Note that the room-temperature ML-estimated optical dielectric constant of ErMnPO is 12.1.